Surrogate-model predictions

Te_O + V_O complex in charge state 0 in Al2O3 (θ-phase) was studied in surrogate r2SCAN, where its kinetic barrier to long-range diffusion equals 4.35 eV.

Within ML-predicted r2SCAN, migration of interstitial As in ZnS (F-43m) (zinc-blende, charge -1) is found to have an energy barrier for diffusion (excluding formation) of 0.89 eV.

Within estimated HSE06, a nearest-neighbor pair of a P_O substitution and In replacing a Hf atom in HfZrO4 (Pc) (an ordered alloy) is found to have a neutral-state association energy of 2.78 eV.

The nearest-neighbour configuration of one Fe atom in place of a host Mo atom and one Ti atom in place of a host Mo atom in 2H-MoS2 (P63/mmc) was studied in estimated HSE06, where its charge-neutral pair binding energy equals -0.02 eV.

A single Ni interstitial paired with the O_F substitutional defect at nearest-neighbour distance in fluorite CaF2 was studied in surrogate HSE06, where its binding energy for O_F(-1) + Ni_i(+1) → O_F–Ni_i(0) equals 1.3 eV.

Within estimated HSE06, W in place of one Ga atom paired with a F_i interstitial in wurtzite GaN (remark: shallow levels aren't counted) is found to have a +2/+1 thermodynamic level (from VBM) of 1.62 eV.

Within ML-HSE06, a complex of a Ca atom occupying a Zr site and a W_Zr substitution in monoclinic ZrO2 (remark: shallow levels aren't counted) is found to have a location of ε(+2/0) above the valence band edge of 0.88 eV.

Ba on the Ge site paired with substitutional Hf on the Ge sublattice in hexagonal GeO2 was studied in estimated HSE06, where its binding energy (positive if they attract) (Ba_Ge(+1) + Hf_Ge(0) → Ba_Ge–Hf_Ge(+1)) equals 0.81 eV.

The Hf_B-Si_B complex in h-BN (P63/mmc) was studied in estimated HSE06, where its binding energy (positive if they attract) (between neutral defects) equals 1.8 eV.

Within estimated HSE06, the first-neighbour pair formed by a single Mg atom replacing Ce and a single Ca atom replacing Ce in ceria (CeO2) (Fm-3m) (remark: shallow levels aren't counted) is found to have a ε(-1/-2) − E_V of 1.19 eV.

Within estimated HSE06, Be in place of one Si atom paired with Pt in place of one Si atom in diamond cubic Si (Fd-3m) is found to have a fixed-charge binding energy for Be_Si(-2) + Pt_Si(+1) → Be_Si–Pt_Si(-1) of 1.23 eV.

The 1NN complex of Fe occupying one Ga site with La on the Zn sublattice in crystalline InGaZnO4, with Ga and Zn ordered in rows was studied in ML-estimated HSE06, where its pair binding energy at total charge +2 equals -0.08 eV.

Te on the Si site next to a C vacancy in 4H-SiC was studied in surrogate HSE06 (remark: shallow levels aren't counted), where its charge transition level (-1/-2) below the conduction band minimum equals 0.15 eV.

Substitutional Cd on the Al site next to the Cl-on-N substitution in wurtzite AlN (P63mc) was studied in ML-HSE06, where its binding energy at E_F = the valence band's top equals 0.43 eV.

Within ML-predicted HSE06, Mn on W's site next to O on S's site in bulk 2H-WS2 (remark: shallow levels aren't counted) is found to have a position of the +1/0 level above the VBM of 0.3 eV.

Within ML-predicted HSE06, a Se_As substitution paired with a Si_Ga substitution in cubic GaAs is found to have a neutral binding energy of -0.1 eV.

Within ML-r2SCAN, Cr substituting Cu and migrating via a Cu vacancy in Cu (Fm-3m) (fcc) is found to have a diffusion barrier of 0.75 eV.

Within surrogate HSE06, a Ru atom occupying a Si site paired with a S_Ge substitution in zinc-blende SiGe (F-43m) (an ordered alloy) (remark: shallow levels aren't counted) is found to have a distance of the +1/0 level below the conduction band of 0.44 eV.

Within surrogate HSE06, C on the O sublattice and interstitial O side by side in hexagonal La2O3 (remark: shallow levels aren't counted) is found to have an energy of the +2/0 transition above the valence band top of 3.38 eV.

A nearest-neighbor pair of a C atom occupying an O site and an As atom occupying an O site in rutile SnO2 was studied in ML-estimated HSE06 (remark: shallow levels aren't counted), where its transition level above valence band (+3/+1) equals 1.91 eV.

N-site C with an adjacent N vacancy carrying total charge +2 in Si2N2O (Cmc21) (orthorhombic) was studied in ML-r2SCAN, where its migration barrier equals 3.98 eV.

The Be_i-Zn_i pair in zincite (ZnO) was studied in ML-HSE06, where its binding energy (positive if they attract) (Be_i(+2) + Zn_i(+2) + 2 e⁻ → Be_i–Zn_i(+2)) equals -0.55 eV.

Within surrogate HSE06, a complex of Ca substituting for Si and Hf replacing a Si atom in β-Si3N4 (remark: shallow levels aren't counted) is found to have a transition level above valence band (-1/-2) of 1.95 eV.

Within ML-predicted HSE06, a single C atom replacing Hf immediately neighbouring interstitial Na in monoclinic HfO2 (remark: shallow levels aren't counted) is found to have a E_C − ε(+1/-1) of 1.78 eV.

Within ML-r2SCAN, vacancy-assisted Cd on N sites (with V_N) in rock-salt ZrN is found to have an activation energy for migration of 3.71 eV.

Within ML-estimated HSE06, the Mg_Si-V_Si pair in α-quartz SiO2 is found to have a fixed-charge binding energy for Mg_Si(+1) + v_Si(0) → Mg_Si–v_Si(+1) of 3.46 eV.

A nearest-neighbor pair of Zn replacing a Ga atom and a Nb_Ga substitution in beta-Ga2O3 was studied in ML-HSE06 (remark: shallow levels aren't counted), where its transition level for +1/0 relative to the VBM equals 3.27 eV.

Within ML-predicted HSE06, the Ge_C-Se_C pair in C (Fd-3m) is found to have a binding energy (positive if they attract) (Ge_C(0) + Se_C(0) → Ge_C–Se_C(0)) of -0.75 eV.

Within surrogate HSE06, the +5 state of interstitially diffusing P in bixbyite Y2O3 is found to have a rate-limiting migration barrier of 2.8 eV.

Nb on Cd's site next to Re on Cd's site in zinc-blende CdTe was studied in ML-estimated HSE06, where its binding energy in the neutral charge state equals 0.01 eV.

Within surrogate HSE06, interstitial Cu next to interstitial Ni in germanium is found to have a binding energy (positive if they attract) (Fermi level at mid-gap) of 0.11 eV.

Ca on Al's site next to Na on Al's site in cubic AlAs was studied in estimated HSE06, where its energy released by the reaction Ca_Al(0) + Na_Al(0) → Ca_Al–Na_Al(0) equals 0.34 eV.